Machine-learning estimates, not calculations

{"compound": "film of hexagonal RhTe(10-11) on rhombohedral Bi4Te3(10-14)", "method": "ML-predicted r2SCAN+rVV10", "remark": "this method failed a lab check: work of separation", "work of separation [J/m²]": 1.4}